Machine-learning estimates, not calculations

ML-predicted r²SCAN+rVV10 predicts that Pm-3m FeNi3(100) on Fd-3m Ge(100) (remark: this method failed a lab check: work of separation) has an interfacial work of separation of 3 J/m².
ML-predicted r²SCAN+rVV10 gives L12 ThRh3 (110) with a cubic VH2 (110) overlayer an interfacial work of separation of 4.3 J/m².